The (102) surface of Lu3In2Te6 [I4mm] was studied in ML-r2SCAN+rVV10, where its surface energy σ equals 0.53 J/m2.
Rb2Mo3H9(SH3) [R3m] was studied in ML-DFT (r2SCAN), where its estimated energy gap equals 1.52 eV.
Within ML-r2SCAN+rVV10, an AgMg(110)/TaSi2(10−11) stack (remark: this method failed a lab check) is found to have a reversible work per unit area to separate the interface into two free surfaces of 2.18 J/m2.
amorphous Si57La22Al21 oxide was studied in ML-DFT (r2SCAN) (remark: a learned potential made the glass), where its formation energy E_f equals -3.15 eV/atom.